According to ML-HSE06 with spin-orbit coupling where it matters, over all directions, LaGdHo2S6 (P1, No. 1) has a conduction-band effective mass of 1.2 m0.